A fitted model's guesses for materials that may not exist (not first-principles results):

Compound, Space group, Case, Theory, Remark, Result
InP, F-43m, Zn on In's site, ML-HSE, further charges may be stable, (0/1-) CTL above the VBM 0.0 eV
38ZrO2·30SrO·20TiO2·12WO3 glass, -, -, ML-r2SCAN+rVV10, a learned potential made the glass, mass density 5.0 g/cm^3
Ti3Zn3SnSO10, P-1, -, an ML model of an optimally tuned hybrid with spin-orbit coupling, -, estimated bandgap energy 3.6 eV
amorphous SiO2/HfO2 with an oxide layer of 75% W and 25% Mg, -, -, ML-r²SCAN, a learned potential made the glass; this method failed a lab check; the HfO2 is largely crystalline, threshold voltage shift -0.19 V
amorphous As87La13 oxide, -, -, ML-r²SCAN, a learned potential made the glass, formation energy E_f -2.0 eV atom⁻¹
Pb2TeI2, P-3m1, -, ML-r2SCAN+rVV10, -, formation energy -0.6 eV atom⁻¹
SrNi2As2(116) surface, I4/mmm, -, an ML model of the study of adsorption in HSE06+D4 (starting from r2SCAN+rVV10's structures), -, adsorption energy ΔE_S calculated with HSE06+D4 -1.3 eV
33.9Al2O3·23.6Y2O3·42.5SiO2 glass, -, -, an ML model of a learned potential, -, mass density 3.5 g/cm^3
IrCo, Pm-3m, (111) surface, ML-r²SCAN, -, work function 5.2 eV
CuInS2 (copper indium sulfide), P-4m2, "point defect Va(Cu), at the chemical potential limit most favorable to the defect", ML-r2SCAN with HSE06 band edges, further charges may be stable, midgap formation energy 0.3 eV
"AlxGa1−xAs (x = 0.75)/Zn0.75Cd0.25S0.4375Se0.5625 heterojunction, strained to Ge0.96875Sn0.03125 (001)", -, -, ML-HSE06+SOC, this method failed a lab check, CBO (Zn0.75Cd0.25S0.4375Se0.5625 relative to Al0.75Ga0.25As) -0.4 eV
CuCdV2O7, C2, -, ML-r²SCAN, -, conduction-band effective mass 8 m_0
As2S3, Pnma, "neutral As vacancy, As-rich", ML-r2SCAN+rVV10, -, energy of formation 1.7 eV
Tl3Ba2LaO8, P222, -, ML-HSE, -, estimated bandgap energy 1.7 eV
PtCo3, P4/mmm, -, ML-GGA-PBEsol, -, room-temperature resistivity 3.7 μΩ·cm
BaB12H12, P31c, -, ML-r²SCAN, -, modulus of rigidity (G) 9 GPa
KYHf2N4(11-23) surface, R-3m, -, ML-r²SCAN, -, ionization potential (IP) 3.3 eV
trigonal Ge2As2Te5(0001) deposited on cubic Ge(100), -, -, ML-r2SCAN+rVV10 with HSE06 band edges, -, VBO (Ge2As2Te5 relative to Ge) -0.3 eV
Sr2ZrO4(110) surface, P4122, -, ML-r²SCAN, -, ionization potential (IP) 4.5 eV
Cs21Rb3Ga8Ge8O40, Pna21, -, ML-r²SCAN, without LO-TO splitting, highest optical phonon frequency at Γ 835 cm^-1
Ag8Zn2In, C2/m, -, ML-r²SCAN, -, estimated bandgap energy 0.0 eV
Mo (molybdenum), Im-3m, isolated La impurity, ML-r²SCAN, -, E_sol relative to the pure solute element 3.4 eV
LiTlSiCl6, P312, -, ML-r²SCAN, -, conduction-band effective mass 1.0 m_0
amorphous Si60Ge17Na14Ti9 oxide, -, -, ML-r2SCAN+rVV10, a learned potential made the glass, ΔE_f -2.7 eV atom⁻¹
Cd(0001) coating on NaTaO3(001) (orthorhombic perovskite type), -, -, ML-r2SCAN+rVV10 with HSE06 band edges, -, φ_Bn 0.1 eV
"a-SiO2/(Be,Sr)O_x/a-HfO2 (Be:Sr = 75:25 in the interlayer)", -, -, ML-r²SCAN, a learned potential made the glass; this method failed a lab check; the HfO2 is largely crystalline, threshold voltage shift -0.31 V
ZrTe2 contact to 1L MoS2, -, -, ML-r2SCAN+rVV10, -, ideal work of separation (unrelaxed) 0.3 J/m²
amorphous C41H43Si16 at 2.374 g/cm³, -, -, ML-r2SCAN+rVV10, a learned potential made the glass, Young's modulus 196 GPa
In15CrSe16S8, Cm, "point defect P(Cr), at the chemical potential limit most favorable to the defect", ML-r2SCAN+rVV10 with HSE06 band edges, further charges may be stable, midgap formation energy 0.9 eV
YGaO3, Pnma, "point defect Mg(Ga), at the chemical potential limit most favorable to the defect", ML-r2SCAN with HSE06 band edges, further charges may be stable, midgap formation energy -0.3 eV
VO3(211) surface, Pm-3m, -, ML-r²SCAN, -, surface energy per unit area 0.2 J/m²
ScPCdGeO6, P21, -, ML-HSE, -, estimated bandgap energy 4.0 eV